These calculated values have been blurred a little, so none is exact.

This section concerns Mg on Ti's site in rutile TiO2 (P42/mnm) (remark: sensitive to the host's soft mode), whose metastable transition level below conduction band (-1/-2) in approximate DFT-HSE06 is 2.87 eV.
Applied to N on O's site next to P on Si's site in HfSiO4 (I41/amd), approximate DFT-r2SCAN gives the lowest energy found relative to the nearest pair (charge 0, 3.53 Å apart) as 0.64 eV.
With exchange and correlation described by approximate DFT-HSE06, the segregation energy (from the interior of In0.5Al0.5As) for substitutional Ge on the Al or In site at the In₀.₅Al₀.₅As/InP(001) heterointerface (1.43×10¹⁴/cm²) is 0.05 eV.
What does approximate DFT-r2SCAN give for the unrelaxed work of separation of Al₃Pt on alumina (remark: a learned potential made the glass)? 1.61 J/m².
The entry for a WSi₂N₄/germanium selenide heterobilayer records the approximate r2SCAN+rVV10 with HSE06 band edges electron barrier from the lower sheet into the upper as about -0.34 eV.
System: a Σ5(210) grain boundary in Cu with O at interstitial site 2 (2-fold supercell); functional: approximate r2SCAN (Ansatz, on a learned potential's structure, mesh ang: 48); segregation energy per defect: -1.12 eV.
Note that the approximate DFT-r2SCAN segregation energy (from the interior of Si0.25Ge0.75) for the Ge/Si₀.₂₅Ge₀.₇₅(001) heterojunction with an interfacial Ge or Si atom replaced by N (1.59×10¹⁴/cm²) (remark: another sort of site lies lower; the alloy is an ordered stand-in) is about 0.0 eV.
We report the approximate r2SCAN with HSE06 band edges hole barrier for Rh2Sn on Si(110) (remark: this method failed its lab check) as 0.4 eV.
Note on Ptᵢ diffusion in rutile germania (2+ charge state): migration barrier (along [0 0 1]) with approximate DFT-HSE06 is about 1.27 eV.
For the segregation energy per defect of a Σ5(310) boundary in Mo with S segregated interstitially at both position 1 and position 2, approximate r2SCAN (Ansatz, relaxing) yields about -2.63 eV.
For monolayer MoSSe (Se side down) on Fe(110), the unrelaxed work of separation at the approximate r2SCAN+rVV10 level of theory is about 1.1 J/m².
The shift of the electron barrier obtained with approximate HSE06 (VASP, unrelaxed) for C for Si in the film (site 7, with 7 Ti and 2 Si as neighbours) at a contact of amorphous Ti0.62Si0.38 on Si, sample 1 is about -0.1 eV.
